Estimated by a model fitted to DFT

## SmRh(110) [Pm-3m] deposited on InTe(110) [Fm-3m]
surrogate r2SCAN+rVV10 results
work of separation per unit area: 1.82 J m⁻²

## Pd(001) deposited on B-terminated YB2(0001) (aluminium diboride structure)
surrogate r2SCAN+rVV10 results
remark: this method has passed no lab check, and failed one on pairs that react
interface separation energy: 5.12 J m⁻²

## R-3m RbLaS2(10-11) on Fm-3m SnTe(111)
surrogate r2SCAN+rVV10 results
work of separation per unit area: 0.59 J m⁻²

## Se(10-10) [P3121] deposited on CuBS2(101) [I-42d]
surrogate r2SCAN+rVV10 results
work of separation per unit area: 0.62 J m⁻²

## Ta5N6(0001) [P63/mcm] deposited on Si(100) [Fd-3m]
surrogate r2SCAN+rVV10 results
remark: this method failed a lab check: work of separation
work of separation per unit area: 2.51 J m⁻²

## TaC(100) [Fm-3m] deposited on CsBr(110) [Pm-3m]
surrogate r2SCAN+rVV10 results
remark: this method failed a lab check: work of separation
work of separation per unit area: 0.48 J m⁻²

## GaAs(110) [F-43m] deposited on BaZnO2(01-12) [P3121]
surrogate r2SCAN+rVV10 results
work of separation per unit area: 1.26 J m⁻²

## Zn(0001) deposited on ZrO2-terminated BaZrO3(001) (cubic perovskite structure)
surrogate r2SCAN+rVV10 results
remark: this method failed a lab check: a work of adhesion's change between two substrates
interface separation energy: 0.74 J m⁻²

## In(101) [I4/mmm] deposited on TaC(100) [Fm-3m]
surrogate r2SCAN+rVV10 results
work of separation per unit area: 1.17 J m⁻²

## P42/mnm TaO2(110) on F-43m NiMnSb(111)
surrogate r2SCAN+rVV10 results
work of separation per unit area: 2.14 J m⁻²

## V2AlC(0001) [P63/mmc] deposited on Na3As(0001) [P63/mmc]
surrogate r2SCAN+rVV10 results
remark: this method failed a lab check: work of separation
work of separation per unit area: 0.98 J m⁻²

## I4/mmm NbGa3(001) on P63/mcm Ti5Si3(10-10)
surrogate r2SCAN+rVV10 results
work of separation per unit area: 3.61 J m⁻²

## ZrMo2(110) [Fd-3m] deposited on Mg2Ge(110) [Fm-3m]
surrogate r2SCAN+rVV10 results
remark: this method failed a lab check: work of separation
work of separation per unit area: 2.78 J m⁻²

## CsAu(100) [Pm-3m] deposited on NiFe2O4(100) [Imma] [spinel (110)]
surrogate r2SCAN+rVV10 results
work of separation per unit area: 1.06 J m⁻²

## Y(0001) deposited on OsO2(101) (rutile structure)
surrogate r2SCAN+rVV10 results
remark: this method has passed no lab check, and failed one on pairs that react
interface separation energy: 4.68 J m⁻²

## Cmcm YGe3(010) on P6/mmm Li3N(11-20)
surrogate r2SCAN+rVV10 results
remark: this method failed a lab check: work of separation
work of separation per unit area: 2.01 J m⁻²

## Im-3m Li(100) on R-3m NaYS2(10-14)
surrogate r2SCAN+rVV10 results
remark: this method failed a lab check: work of separation
work of separation per unit area: 0.67 J m⁻²

## Al3Sc(111) deposited on HfC(110) (rock salt structure)
surrogate r2SCAN+rVV10 results
remark: this method has passed no lab check, and failed one on pairs that react
interface separation energy: 4 J m⁻²

## Nb3B2(111) [P4/mbm] deposited on Cu3Au(111) [Pm-3m]
surrogate r2SCAN+rVV10 results
work of separation per unit area: 3.66 J m⁻²

## YPO4(100) [I41/amd] deposited on ZrO2(111) [Fm-3m]
surrogate r2SCAN+rVV10 results
work of separation per unit area: 1.5 J m⁻²

## SrF2(111) [Fm-3m] deposited on SrGa2Te4(110) [Cccm]
surrogate r2SCAN+rVV10 results
work of separation per unit area: 0.27 J m⁻²

## Pt3Ge(211) [I4/mcm] deposited on Nb2GaC(0001) [P63/mmc]
surrogate r2SCAN+rVV10 results
work of separation per unit area: 5.11 J m⁻²

## Ag2SiO3(001) [P212121] deposited on ZrO2(111) [Fm-3m]
surrogate r2SCAN+rVV10 results
work of separation per unit area: 0.62 J m⁻²

## PbTiO3(100) [P4mm] deposited on KDyS2(10-14) [R-3m]
surrogate r2SCAN+rVV10 results
work of separation per unit area: 1.59 J m⁻²